According to ML-r²SCAN+rVV10, FeBC glass (atomic ratio Fe:B:C = 33:59:8, 2.961 g/cm3) (remark: a learned potential made the glass) has a formation energy relative to the pure elements of 0.3 eV/atom. At the ML-HSE level, ZrPtSe4 (C2/m) shows a high-frequency relative permittivity of 12. According to ML-r²SCAN, Pd3TiTaMg (#111) has a shear modulus of 42 GPa. At the ML-r²SCAN, quasi-harmonic to first order level, OsReSi2 (#4) shows a r2SCAN-calculated average linear thermal expansivity at T = 300 K of 5 ppm/K. According to ML-RPBE, the (001) surface of Mg12Cu17Sn15Hg6Pd24 (P4/mmm) has a *OOH adsorption energy ΔE from RPBE of 4.2 eV. According to ML-r²SCAN, a (101)-oriented MnPd4Fe4 surface (#139) has a meta-GGA (r2SCAN) adsorption energy for *O of -0.7 eV. At the ML-r²SCAN+rVV10 with HSE06 band edges level, BeAl2O4(101) with a Pd(001) overlayer shows a Schottky barrier height for electrons of 5.2 eV. At the ML-r²SCAN+rVV10 level, P4/nmm SrHCl(101) on P-3m1 La2O3(0001) (remark: this method failed a lab check) shows a work of separation W_sep of 0.8 J/m2.